ML-DFT-r2SCAN predicts that Ir₄Si₃ [Pnma, no. 62] has a cohesive energy of 6.66 eV/atom.
ML-r2SCAN+SOC gives Cs₂O₂ [Immm, no. 71] a valence spin splitting coefficient α of 0.0000 eV Å.